At the ML-DFT (r2SCAN) level, the (001) face of BaTeO3 (P2_1/m, no. 11) (from the bulk band edges) shows an E_vac − E_VBM of 5.3 eV.
According to ML-hybrid DFT (HSE06), the (010) face of CdPdHf2O7 (Cmcm, no. 63) (from the bulk band edges) has an E_vac − E_VBM of 7.6 eV.
At the ML-hybrid DFT (HSE06) level, the (100) face of CrO3 (P2_12_12_1, no. 19) (from the bulk band edges) shows an E_vac − E_VBM of 9.6 eV.
According to ML-DFT (r2SCAN), the (102) face of FeLa2S4 (Pnma, no. 62) (from the bulk band edges) has an E_vac − E_VBM of 4.7 eV.